{"compound": "TiSnO4", "space_group": "No. 65", "method": "ML-DFT (r2SCAN)", "frequency of the most intense IR-active phonon [cm^-1]": 259}
{"compound": "YO(BrO3)", "space_group": "No. 54", "system": "absolute temperature 300 K", "method": "ML-r2SCAN+rVV10", "Γ_4ph as a percentage of Γ_total for heat-carrying phonons": 10.4}